ML-r2SCAN predicts that Mo$_{4}$Ti$_{3}$Zr$_{3}$Lu$_{4}$ [C2/m] has a small-sphere absorption in water over the 400–700 nm range of 12.8 μm²/μm³.

ML-r2SCAN predicts that LaIrAgPt [P4/nmm] has an elastic modulus c$_{66}$ of 48.0 GPa.

ML-r2SCAN with HSE06 band edges predicts that the VB$_{2}$/Si(100) interface, with Pd segregation (remark: this method failed a lab check) has a Schottky barrier Φ$_{p}$ of 0.52 eV.

ML-r2SCAN gives Ni$_{5}$CoSr$_{6}$ [C2/m] a λ × ρ$_{0}$ of 38.1 ×10⁻¹⁶ Ω m².

ML-r2SCAN+rVV10 and r2SCAN predicts that ZnBaMgSbAs [Cmc2$_{1}$] has a maximum longitudinal piezoelectric stress coefficient of 0.36 C/m².

ML-r2SCAN gives Pt$_{2}$La$_{3}$O$_{4}$ [C2/m] a T$_{lum}$ (film thickness 10 nm) of 71.3 %.

ML-r2SCAN predicts that Mn2Ag2Sb5Pd25 [P4/mmm] has a ρλ product along the least favorable axis of 42.2 ×10⁻¹⁶ Ω m².

ML-r2SCAN predicts that Ca2MgAu3Ge4 [P-4m2] has a reflectivity at 633 nm of 48.9 %.

ML-r2SCAN predicts that Co2Si7Pt [P-1] has an interband imaginary permittivity ε″ at 1.25 eV of 18.8.

ML-r2SCAN predicts that Sr$_{3}$F$_{2}$In$_{4}$Ga$_{2}$ [P$\bar{3}$m1] has a λ at the reflectance dip of 484 nm.

ML-r2SCAN+rVV10 gives Au$_{6}$RbSc$_{3}$S$_{5}$ [Cmc2$_{1}$] a cohesive energy E$_{c}$ including the spin-orbit interaction of 4.56 eV per atom.

ML-r2SCAN predicts that Zn$_{2}$Th [P6/mmm] has an elastic modulus c$_{12}$ of 54 GPa.

ML-r2SCAN gives Ag$_{4}$Fe$_{2}$AlMg$_{3}$Ba$_{4}$ [R$\bar{3}$m] an interband imaginary permittivity ε″ at 3 eV of 7.07.

ML-r2SCAN+rVV10 gives amorphous Te75Bi25 oxide (remark: a learned potential made the glass) an average coordination number of the cations of 4.50.

ML-r2SCAN gives In$_{2}$AuLa$_{3}$ [P4/mmm] an average sound velocity of 1.75 km/s.

ML-r2SCAN gives Ga$_{4}$MnRhY$_{2}$ [Amm2] a reflectivity at 450 nm of 47.0 %.